Estimates from a network trained on simulations for real and hypothetical materials.

compound  method  unrelaxed work of separation [J/m²]
Zn (10$\bar{1}$0)–ML HfSe$_{2}$ interface  ML-r²SCAN+rVV10  0.4
monolayer PtTe2 on Zn(10-10)  ML-r²SCAN+rVV10  0.5